Machine-learning estimates, not calculations

| compound | functional | remark | work of interfacial separation [J/m^2] |
|---|---|---|---|
| orthorhombic Ru2Si(010) covered by orthorhombic FeB(001) | surrogate r²SCAN+rVV10 | - | 3.9 |
| tetragonal InGaP2(100) [zincblende (110)] covered by tetragonal WB(112) | surrogate r²SCAN+rVV10 | this method failed a lab check: work of separation | 1.7 |
| hexagonal LiNbO2(0001) covered by cubic PdGa(100) | surrogate r²SCAN+rVV10 | this method failed a lab check: work of separation | 1.1 |
| orthorhombic Cu2GeTe3(101) covered by orthorhombic TiSi(001) | surrogate r²SCAN+rVV10 | - | 1.7 |